These calculated values have been blurred a little, so none is exact

* wurtzite AlN in P63mc, S on N's site next to Zn on Al's site: approximate HSE06 binding energy (positive if they attract) (Fermi level at the conduction band's bottom) 0.73 eV
* baddeleyite-type hafnium dioxide, Ba_Hf-S_O complex: approximate HSE06 binding energy (positive if they attract) (Ba_Hf(-2) + S_O(+2) → Ba_Hf–S_O(0)) 2.37 eV